Estimated by a model fitted to DFT

| compound | symmetry | case | theory | remark | result |
|---|---|---|---|---|---|
| orthorhombic Si2N2O | - | +4 state of the interstitial Sn atom | estimated HSE06 | - | activation energy for migration 1.39 eV |
| α-quartz SiO2 | - | complex of substitutional Mg on the Si site and the O-on-Si substitution at nearest-neighbour separation | ML-estimated HSE06 | shallow levels aren't counted | transition level above valence band (-1/-2) 4.07 eV |
| CoSi2 | Fm-3m | vacancy-assisted Zn on Si sites (with V_Si), fluorite-type | ML-r2SCAN | - | migration barrier 1.9 eV |
| diamond | - | Cl substituting for C next to Pd substituting for C | ML-predicted HSE06 | - | neutral binding energy 5.4 eV |
| 4H-SiC | - | O on Si's site next to interstitial Na | ML-HSE06 | shallow levels aren't counted | thermodynamic +2/+1 level above the valence band 0.53 eV |
| tetragonal SrTiO3 | - | W interstitial with charge +4 | ML-r2SCAN | - | long-range migration barrier 2.26 eV |
| hexagonal La2O3 | - | C_i interstitial beside iron replacing a lanthanum atom | ML-estimated HSE06 | - | binding energy (positive if they attract) (Fe_La(0) + C_i(+4) → Fe_La–C_i(+4)) 1.08 eV |
| zinc-blende AlAs | - | cadmium at an aluminum site paired with substitutional gallium on the aluminum sublattice | ML-HSE06 | - | energy lowering upon pairing, Cd_Al(-1) + Ga_Al(0) → Cd_Al–Ga_Al(-1) 0 eV |
| corundum (Al2O3) | - | Fe_Al-Zn_Al complex | ML-predicted HSE06 | shallow levels aren't counted | position of the -1/-2 level above the VBM 4.78 eV |
| HfO2 | Pca21 | nearest-neighbour pair of W at a site normally held by Hf and Sc substituting for Hf | surrogate HSE06 | - | binding energy (positive if they attract) (between neutral defects) 3 eV |
| anatase TiO2 | - | substitutional Mo on the Ti sublattice diffusing with a Ti vacancy carrying total charge -2 | ML-r2SCAN | - | migration enthalpy 2.65 eV |
| rock-salt MgO | - | C on the O site paired with Sr at a Mg site | ML-predicted HSE06 | - | reaction energy gain for C_O(-1) + Sr_Mg(0) → C_O–Sr_Mg(-1) 0.24 eV |